Q: What does ML-r2SCAN+rVV10 give for the (001) surface of Tl₄O [I4₁/amd, No. 141]?
A: The work function is 3.7 eV.

Q: What does ML-DFT (r2SCAN) give for the (213) surface of Ti2P [I4/mmm]?
A: The work function is 3.8 eV.